Read every value below as a machine-learned estimate of what the stated method would give, not as a calculation or measurement. Some random noise has been added.

Evaluating the pairwise binding energy for the nearest-neighbour configuration of an extra Sc atom between lattice sites and an interstitial Pt atom in bulk hexagonal BN (remark: all defects neutral) with ML-predicted HSE06 gives 2.3 eV.
The value we adopt for the ML-predicted HSE06 complex binding energy (sum of the two neutral formation energies minus that of the neutral pair) of one Fe atom in place of a host Zr atom adjacent to the Ta_Zr substitutional defect in ZrO2 (P21/c) is 4.2 eV.
At the ML-predicted r2SCAN+rVV10 level, the relaxed interfacial work of separation for the interface between Mo(110) and baddeleyite-type HfO2(111) containing an amount of H equivalent to 0.43 ML (remark: this method failed a lab check: a work of adhesion's change between two substrates) is about 1.40 J/m2.
Question: For an interface between Ti2Pd3 and SiGe(001) containing P on a host lattice site (remark: an idealized interface), what is the bulk-to-interface transfer energy (dopant energy at the best interface site minus that in the semiconductor) in ML-predicted r2SCAN? Answer: -1.3 eV.
Turning to Zn(0001) on molybdenum disilicide-type MoSi2(110) with H at 2.8 atoms per nm² between them (remark: not checked against measurements), the ML-predicted r2SCAN relaxed film-substrate work of separation amounts to about 1.4 J/m².
ML-predicted HSE06 | N at an interstitial site and Bi at a site normally held by O in adjacent positions in the anatase TiO2 lattice | pairing energy (isolated neutral defects minus neutral pair, positive if bound) | 0.55 eV
Property: energy of segregation (dopant at the optimal interface site minus dopant in the semiconductor); system: the Te-on-Si substitution at an interface site in the VN/Si(111) stack (remark: an idealized interface); ML-predicted r2SCAN value: -1.2 eV.
Result for a defect pair in silicon with Mn on the Si sublattice next to interstitial Pd, ML-predicted HSE06 level, binding energy (separated minus paired, all defects neutral): 1.42 eV.
If ML-predicted r2SCAN is used for the VRh3 (relaxed from COD 1523066)/Ge(001) interface with substitutional N on the Ge site (remark: an idealized interface), the resulting interfacial segregation energy (energy at the preferred interface site, taking the semiconductor interior as zero) is -2.2 eV.
At the ML-predicted HSE06 level, the pairing energy (isolated neutral defects minus neutral pair, positive if bound) for Sb at a site normally held by Ge immediately neighbouring an extra Zr atom between lattice sites in SiGe, ordered as zinc blende (the real alloy is random) is 0.40 eV.
The value we adopt for the ML-predicted HSE06 capture energy (drop in energy on adding one neutral interstitial to the neutral cluster) of the complex formed when the Al_i defect joins a dopant-vacancy complex of composition B3V in Ge (Fd-3m) is 5.40 eV.
For the Li_i defect and Ag occupying one Ge site in adjacent positions in the Ge (Fd-3m) lattice, the ML-predicted HSE06 neutral-state binding energy is about 1.09 eV.
The predicted complex binding energy (sum of the two neutral formation energies minus that of the neutral pair) for SiGe, ordered as zinc blende (the real alloy is random) with vanadium substituting for Si sitting right next to substitutional Na on the Ge site, using ML-predicted HSE06, is about 2.8 eV.
[ML-predicted HSE06] The defect-pair binding energy (all species neutral, positive for attraction) for a substitutional vanadium atom and a substitutional Cl atom in adjacent positions in the Si lattice is about 2.10 eV.
What does ML-predicted r2SCAN give for the segregation energy of substitutional Sb at an interface site in the LaGe/Si(111) stack (remark: an idealized interface)? -1.4 eV.
As for O occupying one Si site next to Re substituting for Si in silicon, the binding energy (neutral pair relative to its separate neutral parts, positive if bound) with ML-predicted HSE06 comes out at 2.0 eV.
Next is one Mn atom in an interstitial position at the interface that SiGe(001) forms with amorphous Al0.6Hf0.4O1.7 (remark: an idealized interface; a learned potential made the glass), where ML-predicted r2SCAN puts the bulk-to-interface transfer energy (dopant energy at the best interface site minus that in the semiconductor) at -0.1 eV.
